Estimates for ideal, clean interfaces

Formula	Theory	Remark	Work of separation [J/m²]
P21/c MoO2(010) on P-62m Pd2Si(0001)	estimated r²SCAN+rVV10	-	1.46
P-6m2 MoC(10-10) on Fd-3m Ti2C(100)	estimated r²SCAN+rVV10	-	4.55
I4/mmm NbPd3(001) on Pm-3m NdCd(110)	estimated r²SCAN+rVV10	-	3.1
film of Al(111) on NbB(111)	estimated r²SCAN+rVV10	this method has passed no lab check, and failed one on pairs that react	3.26
I4/mmm TiAl3(112) on P63/mmc Zn(0001)	estimated r²SCAN+rVV10	-	1.86
Fm-3m Al(100) on Pm-3m Mg3NF3(100)	estimated r²SCAN+rVV10	this method failed a lab check: work of separation	0.77
C2/m Sr2Ru3O10(10-1) on I-42d CuAlS2(101)	estimated r²SCAN+rVV10	this method failed a lab check: work of separation	1.49
P-6m2 WC(10-10) on Pnma LaLuO3(100)	estimated r²SCAN+rVV10	this method failed a lab check: work of separation	1.79
P63/mmc Os(0001) on Pnma IrSi(011)	estimated r²SCAN+rVV10	-	4.1
Pnma HfSi(001) on P63/mmc NiSb(10-10)	estimated r²SCAN+rVV10	-	1.69
P21/m Pt6Si5(001) on Pnma Cd2GeAs4(100)	estimated r²SCAN+rVV10	this method failed a lab check: work of separation	1.74
Pnma CoB(110) on P63/mmc Zr(0001)	estimated r²SCAN+rVV10	-	4.8
P6222 NbGe2(10-11) on I4/mcm CuAl2(101)	estimated r²SCAN+rVV10	-	2.58
P4/nmm BiOI(001) on Fm-3m Rb2SnCl6(110)	estimated r²SCAN+rVV10	-	0.13
Cmcm Hf3AlN(010) on P-3m1 Ti2O(10-10)	estimated r²SCAN+rVV10	-	4.05
Pm-3m ErMg(110) on Pbcm CaNb2O4(010)	estimated r²SCAN+rVV10	this method failed a lab check: work of separation	1.53
Fd-3m Bi2Ir2O7(100) on Fd-3m C(100)	estimated r²SCAN+rVV10	this method failed a lab check: work of separation	2.03
P-3m1 Ni2In3(01-11) on P63/mcm Ti5Si3(0001)	estimated r²SCAN+rVV10	-	2.83
C2/m TiO(20-1) on Pm-3m MgAg(100)	estimated r²SCAN+rVV10	-	1.63
P63/mmc Ti(10-10) on Fm-3m Pt(100)	estimated r²SCAN+rVV10	-	6.47
Fm-3m ZrB12(110) on I-42d CuAlS2(110)	estimated r²SCAN+rVV10	this method failed a lab check: work of separation	2.01
C2/m MgV2O6(001) on C2/c BiO2(001)	estimated r²SCAN+rVV10	-	0.71
Fd-3m LaPt2(110) on P63/mcm Hf5Ge3(10-10)	estimated r²SCAN+rVV10	-	4.08
P63/mmc Zr(0001) on Pnma LaGaO3(110)	estimated r²SCAN+rVV10	this method failed a lab check: work of separation	2.77